# ML estimates for materials that may not exist (not calculations)

We ran ML-r2SCAN+rVV10 on As20Cl9F3 (P-3) and found that its hole effective mass is 1.22 m_e.